Surrogate-model predictions

1. I4/mmm TaNi2(001) deposited on I-4 Cu2ZnSnSe4(001): ML-estimated r²SCAN+rVV10 (remark: this method failed a lab check: work of separation) W_sep 2.68 J/m2
2. Fm-3m CaSe(100) deposited on Ibam Ba2ZnAs2(010): ML-estimated r²SCAN+rVV10 W_sep 0.44 J/m2
3. P2_1/m ZrSe3(101) deposited on Pnma GeS(100): ML-estimated r²SCAN+rVV10 W_sep 0.3 J/m2
4. I4/mmm ZrAl3(001) on Pnma TlAgTe(100): ML-estimated r²SCAN+rVV10 (remark: this method failed a lab check: work of separation) W_sep 1.16 J/m2
5. Pd(001) coating on TiSi(210) (FeB type): ML-estimated r²SCAN+rVV10 (remark: this method has passed no lab check, and failed one on pairs that react) W_sep 4.21 J/m2
6. P2_13 CoSi(111) deposited on C2/m Gd3BiO3(20-1): ML-estimated r²SCAN+rVV10 (remark: this method failed a lab check: work of separation) W_sep 2.41 J/m2
7. P6_3/mmc Sm(0001) deposited on P6_3/mmc PdTe(10-10): ML-estimated r²SCAN+rVV10 W_sep 2.63 J/m2
8. Pbam Y4C5(010) deposited on I4/mmm Pt2Si(100): ML-estimated r²SCAN+rVV10 W_sep 2.96 J/m2